Estimates for ideal, clean interfaces

With estimated r²SCAN+rVV10, we obtain for the MoSi2(101) (I4/mmm)/NiAl(110) (Pm-3m) interface an ideal work of separation (W_sep) of 3.53 J m-2.
With estimated r²SCAN+rVV10, we obtain for the ZrGe(001) (Pnma)/Ta5Si3(110) (I4/mcm) interface an ideal work of separation (W_sep) of 3.84 J m-2.
Calculations on Pm-3m FeCo(110) on Fm-3m Na2O(110) with estimated r²SCAN+rVV10 (remark: this method failed a lab check: work of separation) yield an ideal work of separation (W_sep) of 1.37 J m-2.
With estimated r²SCAN+rVV10, we obtain for Pnma PtSi(100) on R-3m Pt2Te3(0001) an ideal work of separation (W_sep) of 0.91 J m-2.
Calculations on the MoTe2(001) (P21/m)/SrCaGe(100) (Pnma) interface with estimated r²SCAN+rVV10 (remark: this method failed a lab check: work of separation) yield an ideal work of separation (W_sep) of 0.79 J m-2.
With estimated r²SCAN+rVV10, we obtain for Fm-3m Yb(110) on I41md TaP(103) an ideal work of separation (W_sep) of 2.17 J m-2.
With estimated r²SCAN+rVV10, we obtain for Pt(001) deposited on Mo-terminated Mo3Si(001) (remark: this method has passed no lab check, and failed one on pairs that react) a separation work of 5.08 J m-2.
Calculations on the DyNiSb(110) (F-43m)/KF(100) (Fm-3m) interface with estimated r²SCAN+rVV10 yield an ideal work of separation (W_sep) of 0.58 J m-2.
With estimated r²SCAN+rVV10, we obtain for the Cu(100) (Fm-3m)/SrTe(100) (Fm-3m) interface (remark: this method failed a lab check: work of separation) an ideal work of separation (W_sep) of 1 J m-2.
Calculations on Fm-3m RbBr(100) on P42/mnm MgSb2O6(001) with estimated r²SCAN+rVV10 yield an ideal work of separation (W_sep) of 0.82 J m-2.
Calculations on the LaSb(100) (Fm-3m)/ErAuSn(110) (F-43m) interface with estimated r²SCAN+rVV10 (remark: this method failed a lab check: work of separation) yield an ideal work of separation (W_sep) of 1.55 J m-2.
With estimated r²SCAN+rVV10, we obtain for Pm-3m AuZn(110) on Pnma Cr3C(011) an ideal work of separation (W_sep) of 3.63 J m-2.
With estimated r²SCAN+rVV10, we obtain for the Bi2SiO5(110) (Cmc21)/Ge(100) (Fd-3m) interface an ideal work of separation (W_sep) of 1.11 J m-2.
Calculations on the Au(111) (Fm-3m)/AgCuS(001) (Cmcm) interface with estimated r²SCAN+rVV10 (remark: this method failed a lab check: work of separation) yield an ideal work of separation (W_sep) of 1.76 J m-2.
With estimated r²SCAN+rVV10, we obtain for C2/m Ni3Sn4(100) on R-3m RbTmS2(0001) (remark: this method failed a lab check: work of separation) an ideal work of separation (W_sep) of 0.42 J m-2.
With estimated r²SCAN+rVV10, we obtain for the HgIn(10-14) (R-3m)/MnPd(110) (P4/mmm) interface an ideal work of separation (W_sep) of 2.25 J m-2.
Calculations on the W(100) (Im-3m)/CuAlS2(110) (I-42d) interface with estimated r²SCAN+rVV10 (remark: this method failed a lab check: work of separation) yield an ideal work of separation (W_sep) of 2.75 J m-2.
Calculations on P4/mmm TiAl(101) on P63/mmc Zr3Al3C5(0001) with estimated r²SCAN+rVV10 yield an ideal work of separation (W_sep) of 2.9 J m-2.
Calculations on the TiSe(10-10) (P63/mmc)/Zr3O(0001) (R-3c) interface with estimated r²SCAN+rVV10 yield an ideal work of separation (W_sep) of 2.53 J m-2.
With estimated r²SCAN+rVV10, we obtain for the Hf3Al3C5(0001) (P63/mmc)/In(101) (I4/mmm) interface an ideal work of separation (W_sep) of 2.02 J m-2.
Calculations on the Pd7Se2(100) (P21/c)/CaF2(110) (Fm-3m) interface with estimated r²SCAN+rVV10 (remark: this method failed a lab check: work of separation) yield an ideal work of separation (W_sep) of 0.45 J m-2.
With estimated r²SCAN+rVV10, we obtain for the Tm(10-10) (P63/mmc)/MgI2(0001) (P-3m1) interface (remark: this method failed a lab check: work of separation) an ideal work of separation (W_sep) of 0.58 J m-2.
Calculations on Pm-3m LaZn(111) on P63/mmc Be(10-11) with estimated r²SCAN+rVV10 yield an ideal work of separation (W_sep) of 2.29 J m-2.
With estimated r²SCAN+rVV10, we obtain for the Cu2CdSiTe4(103) (I-42m)/TmNiSb(110) (F-43m) interface an ideal work of separation (W_sep) of 1.38 J m-2.
With estimated r²SCAN+rVV10, we obtain for the VH2(110) (Fm-3m)/NiAl(111) (Pm-3m) interface an ideal work of separation (W_sep) of 3.06 J m-2.
With estimated r²SCAN+rVV10, we obtain for the HfN(100) (Fm-3m)/ScSb(100) (Fm-3m) interface an ideal work of separation (W_sep) of 1.32 J m-2.
Calculations on the ZnSnP2(100) (I-42d)/LaCuOS(001) (P4/nmm) interface with estimated r²SCAN+rVV10 yield an ideal work of separation (W_sep) of 1.05 J m-2.
With estimated r²SCAN+rVV10, we obtain for P63/mmc Pt2B(0001) on Pm-3m BaMoO3(110) an ideal work of separation (W_sep) of 1.44 J m-2.
Calculations on the Y2C(10-14) (R-3m)/NdPt2(110) (Fd-3m) interface with estimated r²SCAN+rVV10 yield an ideal work of separation (W_sep) of 2.94 J m-2.
Calculations on the TaMoN(001) (P4/nmm)/AlB2(10-11) (P6/mmm) interface with estimated r²SCAN+rVV10 yield an ideal work of separation (W_sep) of 1.55 J m-2.
Calculations on the NaBr(100) (Fm-3m)/TeO3(10-11) (R-3c) interface with estimated r²SCAN+rVV10 yield an ideal work of separation (W_sep) of 0.54 J m-2.
With estimated r²SCAN+rVV10, we obtain for P63/mmc Zn(10-10) on I4/mcm CuAl2(110) an ideal work of separation (W_sep) of 1.7 J m-2.